Estimates for ideal, clean interfaces

{"compound": "Sb2S3 (100)/LaRhO3 (001) stack", "method": "ML-estimated r2SCAN+rVV10", "interfacial work of separation [J/m2]": 1}
{"compound": "CuPd (110) on an YB-terminated YB2 (11−21) substrate", "method": "ML-estimated r2SCAN+rVV10", "remark": "this method has passed no lab check, and failed one on pairs that react", "interfacial work of separation [J/m2]": 3.57}